Surrogate-model predictions for real and hypothetical materials (not first-principles results)

[ML-r²SCAN+rVV10] a-Zr0.84La0.16Ox (remark: a learned potential made the glass): dens. = 5.6 g cm⁻³